A fitted model's guesses for possibly hypothetical materials (not calculations)

- a-ZrO$_2$/crystalline Nb$_3$VN$_4$ interface: ML-DFT (r2SCAN) (remark: a learned potential made the glass; this method failed a lab check) effective work function 3.67 eV
- a-ZrO$_2$/crystalline Ta$_3$Mn interface: ML-DFT (r2SCAN) (remark: a learned potential made the glass; this method failed a lab check) effective work function 3.72 eV
- a-HfSiO$_4$/Mo$_3$Mg interface: ML-DFT (r2SCAN) (remark: a learned potential made the glass; this method failed a lab check) effective work function 3.78 eV
- largely disordered BaTa on amorphous HfO2 with 2 O/nm² between them: ML-DFT (r2SCAN) (remark: a learned potential made the glass; this method failed a lab check) effective work function 3.24 eV